Neural-network predictions for possibly hypothetical materials.

formula; symmetry; method; electronic permittivity
Be₂SiO₄; Imma, orthorhombic; ML-r²SCAN; 3.0